Estimates, from a fitted model

For each compound: ML-estimated bandgap [eV]; ML-estimated θ_D [K]
TaIrSn0.96Ga0.04 | 1.67, 290
Zr9Ti5S28 | 1.14, 290
Cs6HgS4 [P63mc] | 2.61, 120
Cs3Sb0.41Bi1.59Cl9 | 2.94, 140
EuTiNbBi2O9 | 3.01, 360
Cs2KSb0.7Bi0.3Br6 | 2.37, 130
Ho4(GeO4)3 | 5.42, 400
Cu0.8Co0.2N4O10 | 2.94, 250